Estimated by a model fitted to DFT

{"compound": "bct In(001)/monoclinic MoO₂(100) junction", "method": "ML-r2SCAN+rVV10", "W_sep [J m-2]": 0.9}
{"compound": "film of Hf(0001) on TiSi₂(111) (C49 structure)", "method": "ML-r2SCAN+rVV10", "remark": "this method has passed no lab check, and failed one on pairs that react", "W_sep [J m-2]": 3.8}
{"compound": "Nowotny–Juza LiZnN(110)/trigonal GeO₂(011̄1) junction", "method": "ML-r2SCAN+rVV10", "W_sep [J m-2]": 1.8}
{"compound": "hexagonal Pt₂Ge(101̄1)/monoclinic NbAs₂(201̄) junction", "method": "ML-r2SCAN+rVV10", "W_sep [J m-2]": 2.3}
{"compound": "hexagonal C(0001)/cubic KMgF₃(100) junction", "method": "ML-r2SCAN+rVV10", "remark": "this method failed a lab check: work of separation", "W_sep [J m-2]": 0.3}
{"compound": "orthorhombic Cu₃Ge(100)/rhombohedral Sb(0001) junction", "method": "ML-r2SCAN+rVV10", "W_sep [J m-2]": 0.9}
{"compound": "film of Be(0001) on Zr-ended CaZrO₃(010) (orthorhombic perovskite type)", "method": "ML-r2SCAN+rVV10", "remark": "this method failed a lab check: a work of adhesion's change between two substrates", "W_sep [J m-2]": 1.5}
{"compound": "Cmcm TiSi2(010) on Fm-3m Co(110)", "method": "ML-r2SCAN+rVV10", "W_sep [J m-2]": 5}
{"compound": "Pnnm CuSe2(010) on Pnnm Pd2B(110)", "method": "ML-r2SCAN+rVV10", "W_sep [J m-2]": 1.2}
{"compound": "hexagonal Hf(0001)/hexagonal Cd(101̄0) junction", "method": "ML-r2SCAN+rVV10", "W_sep [J m-2]": 2.8}
{"compound": "orthorhombic RuB₂(001)/B1 NaI(100) junction", "method": "ML-r2SCAN+rVV10", "remark": "this method failed a lab check: work of separation", "W_sep [J m-2]": 1.1}
{"compound": "film of Sb(0001) on TiO₂(100) (rutile structure)", "method": "ML-r2SCAN+rVV10", "remark": "this method failed a lab check: a work of adhesion's change between two substrates", "W_sep [J m-2]": 0.3}
{"compound": "Ir(111) on Nb2O5(100) (B-type pentoxide structure)", "method": "ML-r2SCAN+rVV10", "remark": "this method failed a lab check: a work of adhesion's change between two substrates", "W_sep [J m-2]": 1.3}
{"compound": "P42/mnm TaO2(100) on Pnma NdGaO3(110)", "method": "ML-r2SCAN+rVV10", "remark": "this method failed a lab check: work of separation", "W_sep [J m-2]": 1.7}
{"compound": "NaCl-type ThSe(100)/orthorhombic Ba₂ZnAs₂(010) junction", "method": "ML-r2SCAN+rVV10", "remark": "this method failed a lab check: work of separation", "W_sep [J m-2]": 0.6}
{"compound": "face-centered cubic Ag(100)/orthorhombic perovskite KNbO₃(010) junction", "method": "ML-r2SCAN+rVV10", "remark": "this method failed a lab check: work of separation", "W_sep [J m-2]": 0.7}
{"compound": "TiSi₂(111) [Fddd]/hexagonal Mg(101̄1) junction", "method": "ML-r2SCAN+rVV10", "W_sep [J m-2]": 1.6}
{"compound": "hexagonal Nb₅N₆(0001)/B2 PrCd(111) junction", "method": "ML-r2SCAN+rVV10", "W_sep [J m-2]": 3.2}
{"compound": "film of AgMg(110) on B-ended Ta₂B(001) (CuAl2 type)", "method": "ML-r2SCAN+rVV10", "remark": "this method has passed no lab check, and failed one on pairs that react", "W_sep [J m-2]": 2.6}
{"compound": "hexagonal InGaO₃(0001)/cubic CaO(100) junction", "method": "ML-r2SCAN+rVV10", "W_sep [J m-2]": 1.1}
{"compound": "bct In(101)/cubic GaSb(111)A junction", "method": "ML-r2SCAN+rVV10", "remark": "this method failed a lab check: work of separation", "W_sep [J m-2]": 1}
{"compound": "Fm-3m ScSe(100) on Pbcn V2C(111)", "method": "ML-r2SCAN+rVV10", "W_sep [J m-2]": 2.6}
{"compound": "cubic RuAl(100)/orthorhombic Rb₂S₃(010) junction", "method": "ML-r2SCAN+rVV10", "remark": "this method failed a lab check: work of separation", "W_sep [J m-2]": 3.4}
{"compound": "C11b TaNi₂(001)/cubic MgAg(110) junction", "method": "ML-r2SCAN+rVV10", "W_sep [J m-2]": 3.1}